Estimates from a network trained on simulations

compound & symmetry & theory & remark & result \\
\hline
a-La$_2$O$_3$-Y$_2$O$_3$-Al$_2$O$_3$ (molar ratio 59:27:14) & - & ML-r2SCAN+rVV10 & a learned potential made the glass & formation energy per atom -3.7 eV atom⁻¹ \\
In$_2$GaP$_3$ & P3m1, trigonal & ML-r2SCANh & without LO-TO splitting & ω$_{max}$(Γ) 364 cm⁻¹ \\
a-SiO$_2$–largely disordered Cd$_3$Al interface & - & ML-r2SCAN & a learned potential made the glass & work of separation with slabs frozen at the interface geometry 0.3 J/m^2 \\
CdTiO$_3$ (cadmium titanate) & Pna2$_1$, orthorhombic & ML-r2SCAN+U & - & predicted bandgap 2.9 eV \\